The (10-14) surface of LiYO2 (space group R-3m) (from the bulk band edges) was studied in ML-HSE, where its ionization potential equals 5.80 eV.